# Predictions of a model fitted to DFT for materials that may not exist (not first-principles results)

We ran ML-r2SCAN meta-GGA on a-Co48Si52 (at.%, density 2.376 g/cm³) (remark: a learned potential made the glass) and found that its static dielectric constant ε0 is 17.
We ran ML-r2SCAN meta-GGA on a-La2O3–B2O3–P2O5–HfO2 (38.6 mol% La2O3, 24.6 mol% B2O3, 12.3 mol% P2O5, 24.6 mol% HfO2) (remark: a learned potential made the glass) and found that its static dielectric constant ε0 is 15.
We ran ML-r2SCAN meta-GGA on amorphous Si70W30 oxide (remark: a learned potential made the glass) and found that its static dielectric constant ε0 is 5.3.
We ran ML-r2SCAN meta-GGA on amorphous Ti53P28B19 oxide (remark: a learned potential made the glass) and found that its static dielectric constant ε0 is 12.
We ran ML-r2SCAN meta-GGA on a-Si32Hf6.1O33.4N28.5 (remark: a learned potential made the glass) and found that its static dielectric constant ε0 is 8.
When a-HfO2–La2O3–Al2O3 (91.3 mol% HfO2, 7.1 mol% La2O3, 1.6 mol% Al2O3) is calculated with ML-r2SCAN meta-GGA (remark: a learned potential made the glass), the static dielectric constant ε0 is 20.
When amorphous Al62Si30La8 oxide is calculated with ML-r2SCAN meta-GGA (remark: a learned potential made the glass), the static dielectric constant ε0 is 8.
We ran ML-r2SCAN meta-GGA on amorphous As14S86 (remark: a learned potential made the glass) and found that its static dielectric constant ε0 is 5.6.